orthorhombic ScTaMo2Br4F12 (space group #63), T/K = 300; ML-r2SCAN+rVV10; tunnelling contribution as a percentage of thermal conductivity 21.5
AlP1−xSbx (x = 0.75)–ZnSe1−xTex (x = 0.6875) heterointerface, (110) orientation, at the in-plane lattice constant of ZnTe; ML-HSE06 + SOC; estimated Eg(ZnSe0.3125Te0.6875) 1.58 eV
MnRe (space group Pm-3m); ML-r2SCAN; ratio of absorption cross-section to particle volume for a small sphere suspended in water at wavelengths of 400 to 700 nm 10.7 μm²/μm³
Sn(100) on PdCoO2(01−11) (delafossite structure); ML-r2SCAN+rVV10 (remark: this method failed a lab check); contact angle (CA) 0 degrees
trigonal Li8Cd4Sb3AsS2 (space group #164), T/K = 300; ML-r2SCAN; median heat-carrier speed 2.02 km/s
Sn3MnCl8 (space group C222); ML-r2SCAN+U+rVV10; cell volume per atom 28.7 Å³/atom
hexagonal LaRu3Pt2 (space group #191); ML-r2SCAN; ratio of absorption cross-section to particle volume for a small sphere suspended in water at wavelengths of 400 to 700 nm 12.1 μm²/μm³
hexagonal Hf2Zn3Al (space group #194); ML-r2SCAN; L* (CIELAB colour) 76.4